{"compound": "PbC₃O₈", "space_group": "P3₂21, no. 154", "system": "(101̄1) facet", "method": "ML-r2SCAN", "ionization energy [eV]": 7.9}
{"compound": "Ba10As2Se7", "space_group": "P-1", "system": "(010) surface", "method": "ML-r2SCAN", "ionization energy [eV]": 3.2}
{"compound": "CaCdO2", "space_group": "C2/m", "system": "(11-1) surface", "method": "ML-r²SCAN+rVV10", "ionization energy [eV]": 4.7}
{"compound": "K₂Rb₂Ti₅O₁₂ (potassium rubidium titanium oxide)", "space_group": "P6̄2c, no. 190", "system": "(101̄2) facet", "method": "ML-r²SCAN+rVV10", "ionization energy [eV]": 4.9}
{"compound": "LaTbO₂Cl₂", "space_group": "P4/nmm, no. 129", "system": "(100) facet", "method": "ML-r²SCAN+rVV10", "remark": "4f levels left out", "ionization energy [eV]": 6.2}
{"compound": "W₂BiSe₃SBr₂Cl", "space_group": "P1̄, no. 2", "system": "(001) facet", "method": "ML-r2SCAN", "ionization energy [eV]": 5.6}
{"compound": "chalcopyrite ZnSiSb₂", "system": "(101) facet", "method": "ML-r2SCAN", "ionization energy [eV]": 4.6}
{"compound": "Mg₂CdTe₃ (magnesium cadmium telluride)", "space_group": "Cc, no. 9", "system": "(010) facet", "method": "ML-r2SCAN", "ionization energy [eV]": 6.0}
{"compound": "HgBeS₂ (mercury beryllium sulfide)", "space_group": "Cmce, no. 64", "system": "(010) facet", "method": "ML-r2SCAN", "ionization energy [eV]": 6.2}
{"compound": "GeC", "space_group": "Pm3̄n, no. 223", "system": "(110) facet", "method": "ML-r2SCAN", "ionization energy [eV]": 5.3}
{"compound": "Zn₂SnTe₄ (zinc tin telluride)", "space_group": "I4̄, no. 82", "system": "(100) facet", "method": "ML-r2SCAN", "ionization energy [eV]": 5.2}
{"compound": "KLa2AgSe4", "space_group": "Cmcm", "system": "(170) surface", "method": "ML-r²SCAN+rVV10", "ionization energy [eV]": 4.7}
{"compound": "ZnBe₂V₂O₈ (zinc beryllium vanadium oxide)", "space_group": "P3̄, no. 147", "system": "(101̄1) facet", "method": "ML-r2SCAN", "ionization energy [eV]": 8.0}
{"compound": "Cs₃HPo₂", "space_group": "P2₁/c, no. 14", "system": "(010) facet", "method": "ML-r²SCAN+rVV10", "ionization energy [eV]": 3.3}
{"compound": "CaLu2HfSe6", "space_group": "C2", "system": "(021) surface", "method": "ML-r2SCAN", "ionization energy [eV]": 5.7}
{"compound": "Lu₂SnO₅ (lutetium tin oxide)", "space_group": "Pmmn, no. 59", "system": "(001) facet", "method": "ML-r2SCAN", "ionization energy [eV]": 6.1}
{"compound": "tapiolite Ta₂FeO₆", "system": "(001) facet", "method": "ML-r2SCAN", "ionization energy [eV]": 4.4}
{"compound": "Ca2Hg3CdO6", "space_group": "C2/m", "system": "(31-2) surface", "method": "ML-r2SCAN", "ionization energy [eV]": 5.3}
{"compound": "LaGdO₃ (lanthanum gadolinium oxide)", "space_group": "Pnma, no. 62", "system": "(201) facet", "method": "ML-r2SCAN", "ionization energy [eV]": 5.1}
{"compound": "Mg₂NiH₄ (magnesium nickel hydride)", "space_group": "C2/c, no. 15", "system": "(100) facet", "method": "ML-r2SCAN", "ionization energy [eV]": 4.0}
{"compound": "SrBi2Se2Te2", "space_group": "Pnma", "system": "(001) surface", "method": "ML-r²SCAN+rVV10", "ionization energy [eV]": 5.5}
{"compound": "GaCoNi2H10", "space_group": "P21/c", "system": "(10-2) surface", "method": "ML-r2SCAN", "ionization energy [eV]": 5.4}
{"compound": "CaMg₂Se₃ (calcium magnesium selenide)", "space_group": "Immm, no. 71", "system": "(110) facet", "method": "ML-r2SCAN", "ionization energy [eV]": 5.2}
{"compound": "SnSe(SSe4)", "space_group": "P4122", "system": "(100) surface", "method": "ML-r2SCAN", "ionization energy [eV]": 5.7}
{"compound": "Cu₂EuSiS₄", "space_group": "I4̄2m, no. 121", "system": "(102) facet", "method": "ML-r2SCAN", "ionization energy [eV]": 4.0}
{"compound": "CsSnNbS5", "space_group": "P-1", "system": "(011) surface", "method": "ML-r²SCAN+rVV10", "ionization energy [eV]": 5.5}
{"compound": "SrGaS₃ (strontium gallium sulfide)", "space_group": "C2/c, no. 15", "system": "(110) facet", "method": "ML-r2SCAN", "ionization energy [eV]": 5.4}
{"compound": "CrAuP₂Te₆", "space_group": "C2, no. 5", "system": "(001) facet", "method": "ML-r²SCAN+rVV10", "ionization energy [eV]": 5.0}
{"compound": "Sr₃BCNCl₂", "space_group": "Pnma, no. 62", "system": "(010) facet", "method": "ML-r2SCAN", "ionization energy [eV]": 3.4}
{"compound": "Al₃TaO₇ (aluminum tantalum oxide)", "space_group": "P1̄, no. 2", "system": "(2̄41) facet", "method": "ML-r2SCAN", "ionization energy [eV]": 7.5}
{"compound": "LiMgI3", "space_group": "P63/mmc", "system": "(0001) surface", "method": "ML-r2SCAN", "ionization energy [eV]": 6.6}
{"compound": "MoSO₄", "space_group": "P4̄2₁m, no. 113", "system": "(110) facet", "method": "ML-r2SCAN", "ionization energy [eV]": 5.6}